Estimates, from a fitted model

Table. ML-estimated Debye temperature [K].
AgCl0.5I0.5 is 110
YSbO4 is 470
TaFe3Cu4O12 is 480
Sr3Li2CeAlSb5 is 230
LuFe3Ge4 is 360
ZnAsBiO5 is 320
Sr3As2 is 230
Pb0.88Bi1.12Pd is 150
Ga20BiMo4 is 260
TmGa4Ru is 320
TaAlRe is 380
Mg4Pt7B6 is 300
Mo4Rh2S8 is 350
TiMg2Sn0.99In0.01 is 350
CoSn3Zr is 290
N6Mo6Si is 570